Neural-network predictions (not simulated directly)

Calculations on Ag₂NiPtO₄ [P2/m] with ML-r2SCAN (remark: without LO-TO splitting) yield a highest optical phonon frequency at Γ of 635 cm-1.
Calculations on high-temperature cubic barium sulfate with ML-r2SCAN (remark: without LO-TO splitting) yield a highest optical phonon frequency at Γ of 1127 cm-1.
Calculations on LuScTe₂ [P-3m1] with ML-r2SCAN+rVV10 (remark: without LO-TO splitting) yield a highest optical phonon frequency at Γ of 205 cm-1.
Calculations on Th₂TiO₆ [Cmmm] with ML-r2SCAN (remark: without LO-TO splitting) yield a highest optical phonon frequency at Γ of 753 cm-1.
With ML-r2SCAN, we obtain for LiHfPdIn [F-43m] (remark: without LO-TO splitting) a highest optical phonon frequency at Γ of 336 cm-1.
Calculations on Se₅ZnSn₃ [P6₃/mcm] with ML-r2SCAN (remark: without LO-TO splitting) yield a highest optical phonon frequency at Γ of 222 cm-1.
With ML-r2SCAN, we obtain for Na₂BeF₄ (sodium tetrafluoroberyllate) [Cmcm] (remark: without LO-TO splitting) a highest optical phonon frequency at Γ of 896 cm-1.
Calculations on BiNF3 [C2/c] with ML-r2SCAN+rVV10 (remark: without LO-TO splitting) yield a highest optical phonon frequency at Γ of 2570 cm-1.
With ML-r2SCAN+U, we obtain for GaV₃O₈ [Cm] (remark: without LO-TO splitting) a highest optical phonon frequency at Γ of 938 cm-1.
With ML-r2SCAN+U, we obtain for CaVSnMoO₆ [P1] (remark: without LO-TO splitting) a highest optical phonon frequency at Γ of 707 cm-1.
Calculations on CaNi₁₂P₆ [R-3m] with ML-r2SCAN (remark: without LO-TO splitting) yield a highest optical phonon frequency at Γ of 443 cm-1.
With ML-r2SCAN+rVV10, we obtain for BaAcAgTe₃ [Pnma] (remark: without LO-TO splitting) a highest optical phonon frequency at Γ of 138 cm-1.
With ML-r2SCAN+U, we obtain for Y2MnO6 [C2/c] (remark: without LO-TO splitting) a highest optical phonon frequency at Γ of 898 cm-1.
With ML-r2SCAN+rVV10, we obtain for CsSnF₃ (cesium tin fluoride) [C2/c] (remark: without LO-TO splitting) a highest optical phonon frequency at Γ of 490 cm-1.
With ML-r2SCAN, we obtain for Ca₂ZnAs₂ [Cmc2₁] (remark: without LO-TO splitting) a highest optical phonon frequency at Γ of 251 cm-1.
Calculations on InCdSe₂I [C2/m] with ML-r2SCAN+rVV10 (remark: without LO-TO splitting) yield a highest optical phonon frequency at Γ of 212 cm-1.
With ML-PBEsol+U, we obtain for SrMnSiO₅ [P6₃/mmc] (remark: without LO-TO splitting) a highest optical phonon frequency at Γ of 986 cm-1.
With ML-r2SCAN, we obtain for La₃VCo₂Sn₈ [P6/mmm] (remark: without LO-TO splitting) a highest optical phonon frequency at Γ of 247 cm-1.
Calculations on rock salt potassium hydride with ML-r2SCAN+rVV10 (remark: without LO-TO splitting) yield a highest optical phonon frequency at Γ of 466 cm-1.
With ML-r2SCANh, we obtain for Tl₄HfTi₂O₈ [C2/m] (remark: without LO-TO splitting) a highest optical phonon frequency at Γ of 832 cm-1.
Calculations on GeZnSe₃ [P-31m] with ML-r2SCAN+rVV10 (remark: without LO-TO splitting) yield a highest optical phonon frequency at Γ of 288 cm-1.
Calculations on Cs6Rb2Sn4Br4Cl15F5 [Pm] with ML-r2SCAN+rVV10 (remark: without LO-TO splitting) yield a highest optical phonon frequency at Γ of 485 cm-1.
With ML-r2SCAN, we obtain for Na₂AgP₂O₇ [C2/c] (remark: without LO-TO splitting) a highest optical phonon frequency at Γ of 1190 cm-1.
Calculations on CdGaAlTe₄ [I-4] with ML-r2SCAN+rVV10 (remark: without LO-TO splitting) yield a highest optical phonon frequency at Γ of 312 cm-1.